ML-r²SCAN predicts that V5CrFe6 in Cmmm has an E_f of 0.0 eV atom⁻¹.

ML-r²SCAN predicts that La5Rh2Sn in I4/mcm has an E_f of -0.7 eV atom⁻¹.

ML-r²SCAN predicts that Mn4Zn3Fe4Hg3Rh10 in P-6m2 has an E_f of -0.2 eV atom⁻¹.

ML-r²SCAN+rVV10 predicts that Cu2GeS2Se in Imm2 has an E_f of -0.4 eV atom⁻¹.

ML-r²SCAN+rVV10 predicts that C6Br2F4 in P21/c has an E_f of -0.5 eV atom⁻¹.

ML-HSE predicts that Ta2VO7 in C2/c has an E_f of -2.8 eV atom⁻¹.

ML-r²SCAN+rVV10 predicts that Sn2TaS2 in P63/mmc has an E_f of -0.7 eV atom⁻¹.

ML-r²SCAN predicts that Cs4Ra3CaAs4 in P1 has an E_f of -0.9 eV atom⁻¹.

ML-r²SCAN gives MgYTa4Ge6 in Cmmm an E_f of -0.4 eV atom⁻¹.

ML-r²SCAN predicts that BaAg2SnGe in P4/nmm has an E_f of -0.4 eV atom⁻¹.

ML-r²SCAN+rVV10 predicts that Hf4VSb2 in I4/mcm has an E_f of -0.5 eV atom⁻¹.

ML-r²SCAN+U predicts that Ni3ZrO5 in P4/mmm has an E_f of -1.9 eV atom⁻¹.

ML-GGA-PBEsol gives Sn3Al3N in Fd-3m an E_f of -0.1 eV atom⁻¹.

ML-r²SCAN+rVV10 gives ordered Rb0.25Na0.5Li0.25I in Cmcm an E_f of -1.5 eV atom⁻¹.

ML-HSE06+D3 predicts that ordered GeSiI0.5Br0.5 in P2/m has an E_f of -0.2 eV atom⁻¹.

ML-r²SCANh predicts that Ba2O(SO4) in C2/m has an E_f of -2.5 eV atom⁻¹.

ML-r²SCAN+rVV10 predicts that Cr2Ge3O12 in I-4 has an E_f of -1.7 eV atom⁻¹.

ML-r²SCAN gives SrLa3In2 in Pmc21 an E_f of -0.5 eV atom⁻¹.

ML-PBE0 predicts that Sm3WO6Cl3 in P63/m has an E_f of -3.0 eV atom⁻¹.

ML-r²SCAN+rVV10 gives Nd2LuAs3O12 in C2/c an E_f of -2.6 eV atom⁻¹.

ML-r²SCAN predicts that ScTi2Ag3S7 in P3m1 has an E_f of -1.1 eV atom⁻¹.

ML-r²SCAN gives MgB2 in P63/mmc an E_f of -0.1 eV atom⁻¹.

ML-r²SCAN predicts that Ti6IrPd in I4/mmm has an E_f of -0.4 eV atom⁻¹.

ML-r²SCAN predicts that SrRh2P2 in P3221 has an E_f of -1.1 eV atom⁻¹.

ML-r²SCAN+rVV10 gives LiNa4Br7 in Immm an E_f of -1.4 eV atom⁻¹.

ML-r²SCANh gives Cd16TiSn7Ge8P32 in I-4 an E_f of -0.2 eV atom⁻¹.

ML-r²SCAN predicts that ordered LiSn0.5Ge0.5S2 in Cm has an E_f of -0.9 eV atom⁻¹.

ML-r²SCAN+rVV10 predicts that Ba3LaP4 in Pnma has an E_f of -1.3 eV atom⁻¹.

ML-r²SCAN gives YMn5As2 in Immm an E_f of -0.5 eV atom⁻¹.

ML-r²SCAN+U gives Na12Fe4(HPO4)3(NO3)(PO4)4(OH) in P1 an E_f of -2.2 eV atom⁻¹.

ML-r²SCAN predicts that HoCoSi in Pnma has an E_f of -0.7 eV atom⁻¹.

ML-r²SCAN+rVV10 predicts that Ac3AgSiTe7 in P63 has an E_f of -1.3 eV atom⁻¹.